At the ML-r2SCAN+U level, a (11-3) slab of K5AlO4 (potassium aluminum oxide) (#14) shows an ionisation energy of 2.37 eV. According to ML-r2SCAN+rVV10, amorphous In80Sn14Hf6 oxide (remark: a learned potential made the glass) has a Young's modulus E of 113 GPa. At the ML-r2SCAN level, SrCa(SiO3)2 (#15) shows a shear modulus of 51 GPa. According to ML-r2SCAN, Y6Lu14Ga2P7N (P3121) has a shear modulus of 53 GPa. According to ML-r2SCAN, the Pt host with C solute at T = 850 K has a GB segregation free energy of -0.31 eV. According to ML-r2SCAN, amorphous Y–W–P–Te (31 at.% Y, 30 at.% W, 32 at.% P and 7 at.% Te) (remark: a learned potential made the glass) has a mass density (ρ) of 8.05 g/cm³. According to ML-RPBE, the (111) surface of ScRhPt6 (P4/mmm) has an adsorption energy of atomic chlorine at the GGA-RPBE level of -1.20 eV. According to ML-r2SCAN, Ca4GeS5 (#79) has a clamped-ion dielectric permittivity ε(∞) of 5.72. At the ML-r2SCAN with HSE06 band edges level, a missing oxygen atom in diantimony pentoxide (Sb2O5) (#4) (remark: further charges may be stable) shows an E(0/−) - E_VBM of 2.62 eV. According to ML-r2SCAN with hybrid band edges, an amorphous BiBO3 gate dielectric on Ga2AsSb (remark: a learned potential made the glass; this method failed a lab check) has a CBO (insulator relative to the semiconductor) of 1.53 eV. According to ML-r2SCAN, the (101) surface of Ti2CoPd2Si (Cmcm) has a surface energy σ of 1.90 J/m^2. According to ML-r2SCAN, a (100) slab of Sm3YS4 (samarium yttrium sulfide) (#221) has a surface energy σ of 0.68 J/m^2.